# Surrogate-model predictions for possibly hypothetical materials

At the ML-r2SCAN with HSE06's shift level, amorphous Hf47Ti24Zn20Ge9 oxide (remark: a learned potential made the glass; this method failed a lab check) shows an estimated Tauc optical gap of 4.4 eV.

According to ML-r2SCAN with HSE06's shift, non-crystalline SnO₂–In₂O₃–Ga₂O₃ (84.4 mol% SnO₂, 10.4 mol% In₂O₃, 5.2 mol% Ga₂O₃) (remark: a learned potential made the glass; this method failed a lab check) has an estimated Tauc optical gap of 2.2 eV.

At the ML-r2SCAN with HSE06's shift level, non-crystalline (TiO₂)₀.₅₇(ZrO₂)₀.₂₇(PbO)₀.₁₆ (remark: a learned potential made the glass; this method failed a lab check) shows an estimated Tauc optical gap of 3.9 eV.

According to ML-r2SCAN with HSE06's shift, non-crystalline (ZrO₂)₀.₄₆₉(BaO)₀.₂₉₆(B₂O₃)₀.₁₂₃(Y₂O₃)₀.₁₁₁ (remark: a learned potential made the glass; this method failed a lab check) has an estimated Tauc optical gap of 5.3 eV.

At the ML-r2SCAN with HSE06's shift level, non-crystalline Si₀.₅₄Al₀.₃₅Y₀.₀₆B₀.₀₅O₀.₆₄₁N₀.₇₅₃ (remark: a learned potential made the glass; this method failed a lab check) shows an estimated Tauc optical gap of 4.8 eV.

At the ML-r2SCAN with HSE06's shift level, amorphous Ti64Nb14Bi11Si11 oxide (remark: a learned potential made the glass; this method failed a lab check) shows an estimated Tauc optical gap of 4.0 eV.

According to ML-r2SCAN with HSE06's shift, non-crystalline Si₀.₅₃Al₀.₃₆B₀.₁₁O₀.₇₂₃N₀.₆₉₅ (remark: a learned potential made the glass; this method failed a lab check) has an estimated Tauc optical gap of 5.1 eV.

At the ML-r2SCAN with HSE06's shift level, non-crystalline (Ta₂O₅)₀.₃₈₉(ZrO₂)₀.₄₈₆(TiO₂)₀.₁₂₅ (remark: a learned potential made the glass; this method failed a lab check) shows an estimated Tauc optical gap of 4.6 eV.

At the ML-r2SCAN with HSE06's shift level, non-crystalline Bi₆₅Ge₁₃Se₂₂ (at.%) (remark: a learned potential made the glass; this method failed a lab check) shows an estimated Tauc optical gap of 0.7 eV.

According to ML-r2SCAN with HSE06's shift, non-crystalline Si₀.₉₄Y₀.₀₆O₀.₉₈₅N₀.₆₅₇ (remark: a learned potential made the glass; this method failed a lab check) has an estimated Tauc optical gap of 5.0 eV.

According to ML-r2SCAN with HSE06's shift, non-crystalline (Ta₂O₅)₀.₅₀₄(HfO₂)₀.₃₇₆(SiO₂)₀.₁₂ (remark: a learned potential made the glass; this method failed a lab check) has an estimated Tauc optical gap of 4.8 eV.

According to ML-r2SCAN with HSE06's shift, non-crystalline Sb₁₀B₃₉Se₅₁ (at.%) (remark: a learned potential made the glass; this method failed a lab check) has an estimated Tauc optical gap of 1.9 eV.

According to ML-r2SCAN with HSE06's shift, non-crystalline (Ta₂O₅)₀.₃₅₄(GeO₂)₀.₃₄₇(TiO₂)₀.₂₆₄(Nb₂O₅)₀.₀₃₅ (remark: a learned potential made the glass; this method failed a lab check) has an estimated Tauc optical gap of 4.5 eV.

At the ML-r2SCAN with HSE06's shift level, amorphous Hf20Se80 (remark: a learned potential made the glass; this method failed a lab check) shows an estimated Tauc optical gap of 1.7 eV.

According to ML-r2SCAN with HSE06's shift, amorphous Ir91Ni9 oxide (remark: a learned potential made the glass; this method failed a lab check) has an estimated Tauc optical gap of 3.5 eV.

At the ML-r2SCAN with HSE06's shift level, non-crystalline (SiO₂)₀.₈₆₆(B₂O₃)₀.₀₇(CaO)₀.₀₆₄ (remark: a learned potential made the glass; this method failed a lab check) shows an estimated Tauc optical gap of 7.5 eV.